Surrogate-model predictions

At the surrogate r²SCAN+rVV10 level, Cmcm SrSn(010) on P63mc BeO(10-10) (remark: this method failed a lab check: work of separation) shows a work of interfacial separation of 0.63 J m⁻².
According to surrogate r²SCAN+rVV10, hexagonal ZnS(0001)B on top of scheelite CaWO₄(112) has a work of interfacial separation of 0.56 J m⁻².